Neural-network predictions for possibly hypothetical materials

crystal, theory, density [g/cm^3]
amorphous As23Si13Sb6Te55S3, an ML model of a learned potential, 4.9